Estimated by a model fitted to DFT

1. InGaZnO4 (P2/m), Ca on interstitial sites, q = +2, ordered crystalline: ML-predicted HSE06 migration enthalpy 1.13 eV
2. bixbyite In2O3, complex of Be substituting for In and Ca at an In site: ML-estimated HSE06 binding energy (positive if they attract) (Be_In(+1) + Ca_In(-1) → Be_In–Ca_In(0)) 1.1 eV